All results below come from a machine-learned surrogate that estimates what the named method would give; none is a calculation or measurement. Some random noise has been added.

Modelling the Cu(001)/Al-terminated V2AlC(0001) boundary decorated with 12.9 atoms/nm² of zirconium (remark: this method has passed no lab check, and failed one on pairs that react) with estimated r2SCAN+rVV10, one finds that the relaxed interfacial work of separation is about 3.70 J m-2.
Within the estimated r2SCAN+rVV10 approximation, the work of separation for Ba(110) on LaB6(111) with a sheet density of 4.0e14 fluorine atoms per cm² where the two meet (remark: this method has passed no lab check, and failed one on pairs that react) takes the value 1.2 J m-2.
For the RuAl(110)/W-terminated WC(0001) junction incorporating a sheet density of 5.5e14 hydrogen atoms per cm² (remark: not checked against measurements), the interfacial work of separation at the estimated DFT (r2SCAN) level of theory is 3.55 J m-2.
Entry for an overlayer of K(110) on TiC(110) with hydrogen at a dose of 5.0e14 cm^-2 at the buried interface (remark: not checked against measurements): estimated DFT (r2SCAN) work of adhesion (energy per area to part the interface into relaxed surfaces, leaving the impurity where the energy is lower) = 0.89 J m-2.
